ML-r2SCAN and HSE06 predicts that La3AlVS7 [P63] has an effective d33 along the optimum direction of 45.4 pC/N.